According to ML-r²SCAN, cubic Ti4FeCo in #216 has a ħω_p of 1.58 eV.

At the ML-r²SCAN level, cubic YRh5 in #216 shows a ħω_p of 4.42 eV.

At the ML-r²SCAN level, Pt5Cd3 in Pmna shows a ħω_p of 4.14 eV.

According to ML-r²SCAN, Ru2Fe3Ga3 in C2/m has a ħω_p of 3.15 eV.

At the ML-r²SCAN level, rhombohedral Ni6InSb in #155 shows a ħω_p of 2.92 eV.

At the ML-r²SCAN level, trigonal Ra3PaAc2O9 in #164 shows a ħω_p of 0.90 eV.

According to ML-r²SCAN, tetragonal La2CoN2 in #139 has a ħω_p of 2.55 eV.

According to ML-r²SCAN, Nb6Mo3Mn in P21/m has a ħω_p of 3.66 eV.

At the ML-r²SCAN level, tetragonal Sr2NiAu3Sn4 in #115 shows a ħω_p of 4.91 eV.

According to ML-r²SCAN, tetragonal Sc4Co3Ag in #123 has a ħω_p of 4.01 eV.

According to ML-r²SCAN, rhombohedral La7TiNi9AsPd3O12 in #160 has a ħω_p of 1.78 eV.

According to ML-r²SCAN, rhombohedral Sr4Ga2Co in #166 has a ħω_p of 1.87 eV.

At the ML-r²SCAN level, orthorhombic DyPdP in #44 shows a ħω_p of 1.87 eV.

According to ML-r2SCAN+rVV10, TaTe2AuS2 in Pmn21 has a ħω_p of 0.73 eV.

According to ML-r²SCAN, tetragonal YScAl8Cr8As8 in #83 has a ħω_p of 1.66 eV.

According to ML-r²SCAN, rhombohedral Y4P3 in #166 has a ħω_p of 2.33 eV.

At the ML-r²SCAN level, Pd5Te4 in P63/mmc shows a Drude plasma frequency calculated with r2SCAN of 3.89 eV.

According to ML-r²SCAN, Hf2Mo2N in Pmmm has a ħω_p of 4.42 eV.

According to ML-r²SCAN, tetragonal Zr6TiPd in #139 has a ħω_p of 3.15 eV.

At the ML-r²SCAN level, orthorhombic YHf3CdN3 in #25 shows a ħω_p of 3.44 eV.

According to ML-r²SCAN, rhombohedral PuZnPN in #166 has a ħω_p of 1.32 eV.

According to ML-r²SCAN, orthorhombic Zn2PdRh3 in #65 has a ħω_p of 5.26 eV.

At the ML-r²SCAN level, Y2Sc3Rh2 in C2/m shows a ħω_p of 2.34 eV.

At the ML-r²SCAN level, monoclinic Hf2Zr3Ta3Bi2 in #12 shows a ħω_p of 2.64 eV.

At the ML-r²SCAN level, cubic SrMg3Rh in #216 shows a ħω_p of 3.90 eV.

According to ML-r²SCAN, Sc2ZnSiNi3Ge3 in P3m1 has a ħω_p of 4.27 eV.

According to ML-r²SCAN, CuIn4Zn2Sn in R-3m has a ħω_p of 7.60 eV.

At the ML-r2SCAN+rVV10 level, trigonal Li6In3Ge4Pd6 in #156 shows a ħω_p of 5.42 eV.

At the ML-r²SCAN level, monoclinic Ba6PdPtIn2 in #14 shows a ħω_p of 1.51 eV.

At the ML-r²SCAN level, orthorhombic SrFe2CoP2Pd2 in #67 shows a ħω_p of 2.22 eV.

According to ML-r²SCAN, tetragonal SrPdAgZn2 in #129 has a ħω_p of 5.15 eV.

According to ML-r²SCAN, tetragonal CaMgGa3IrPd5 in #123 has a ħω_p of 4.59 eV.